Approximate values: calculated results with some random noise added.

[approximate HSE] The (3−/5−) level's depth below the conduction band minimum for P on Si's site next to a vacancy of Si in beta-Si3N4 (P63/m) (remark: P_Si–v_Si(-5) may not be converged; P_Si–v_Si can rearrange into a lower defect) is 0.02 eV.
This section concerns strontium metaniobate (010) (P21/c)/La2TiO5(001) (Pnma), whose valence band offset Ev(SrNb2O6) − Ev(La2TiO5) in approximate r²SCAN+rVV10 with HSE06 band edges is about -0.86 eV.
The pairing energy ((Sn_In–H_i)^{2+} from Sn_In^{+} + H_i^{+}, positive = bound) obtained with approximate r²SCAN for Sn on In's site next to interstitial H in zinc-blende InP (F-43m) is about 0.01 eV.
Approximate r²SCAN puts the ΔG_seg at grain boundaries for Li dissolved in Ti at 550 K at about -0.2 eV.
Entry for the lead hafnate/strontium zirconate interface, coherently strained to (001)-oriented PbHfO3: approximate dielectric-dependent hybrid with spin–orbit coupling valence band offset Ev(PbHfO3) − Ev(SrZrO3) = about 1.07 eV.
For a system consisting of Lu3Si5 on BAs(001) (remark: this method failed a lab check: a barrier's change between two contacts on one III–V crystal; this method failed a lab check: a barrier's change between two nitrides or other such compounds on Si or Ge), the approximate r²SCAN with HSE06 band edges Schottky barrier to the conduction band is 0.83 eV.
Q: What is the approximate r²SCAN+rVV10 work of separation W_sep for pentamolybdenum trisilicide (110) (I4/mcm)/Cu3Al(100) (Pmmn)? A: 3.78 J/m2.
With the approximate HSE functional, the pairing energy (neutral defects, positive = bound) for Ge on a lattice site next to Zn on a lattice site in c-Si works out to 0.5 eV.
Our approximate HSE estimate of the energy to transfer the dopant from the GaAs interior to the interface for antimony substituted for arsenic at the interface of Al0.5Ga0.5As grown on GaAs(001) (impurity sheet density 1.56×10¹⁴ cm⁻²) is -0.01 eV.
According to approximate HSE06 with spin–orbit coupling, the valence band offset Ev(In0.3125Ga0.6875As0.5Sb0.5) − Ev(MgS0.4375Se0.1875Te0.375) for In0.3125Ga0.6875As0.5Sb0.5/MgS0.4375Se0.1875Te0.375 on InP(110) equals about 1.55 eV.
For O on the N site next to P on the Si site in beta-Si3N4, the approximate PBE0 pairing energy ((O_N–P_Si)^{2+} from O_N^{+} + P_Si^{+}, positive = bound) is about -1.7 eV.
With exchange and correlation described by approximate r²SCAN, the metastable (−/2−) level relative to the valence band maximum for C on O's site next to C on O's site in HfZrO4 (Pc, an ordered alloy) (remark: a level of C_O–C_O may be missing) is about 3.5 eV.
With exchange and correlation described by approximate r²SCAN, the three-dimensional diffusion barrier (upper limit) for interstitial vanadium diffusion in wurtzite BeO (q = +2, unpaired electrons: 3) is about 2.2 eV.
